Formula & Symmetry & System & Method & Result \\
\hline
monoclinic ZnScGaTe2S2 & C2 & - & ML-r2SCAN+rVV10 shifted to the HSE06 gap & α_dir(589 nm) 0 per μm \\
tetragonal Rb2NbCl4F2 & I4/mmm & - & ML-r2SCAN+rVV10 & density of states effective mass for electrons 11 m_0 \\
orthorhombic Hg7Zn8PdS16 & Pmn21 & - & ML-r2SCANh & average volume per atom 22 Å³/atom \\
monoclinic Na2ZrSe3 & C2/m & - & ML-r2SCAN meta-GGA & hole-polaron binding energy E_b 56 meV \\
monoclinic Ba2O3(OH)2 & C2/m & - & ML-r2SCAN+U+rVV10 shifted to the HSE06 gap & estimated energy difference ΔE (absorption onset minus band gap) 0.17 eV \\
MgAg6Zn & P4/mmm & - & ML-r2SCAN meta-GGA & cohesive energy with SOC 2.7 eV per atom \\
tetragonal Ag2CdSiSe4 & I-42m & point defect V(Se)^{0} & ML-r2SCAN+rVV10 & net moment change per monovacancy (ΔM_vac) 0.00 μB \\
Si0.21875Ge0.71875Sn0.0625/SiGe (96.875% Ge) interface, coherently strained to (001)-oriented GaAs & - & - & ML-HSE06+SOC & estimated E_g(Si0.21875Ge0.71875Sn0.0625) 0.8 eV \\